Estimates for ideal, clean interfaces

surrogate r²SCAN+rVV10 predicts that cubic Ir(111)/A15 Nb₃Te(100) has a work of separation of 4.78 J m⁻².

surrogate r²SCAN+rVV10 predicts that P-6m2 WC(11-20) on P-6m2 ZrTe(10-11) has a work of separation of 3.98 J m⁻².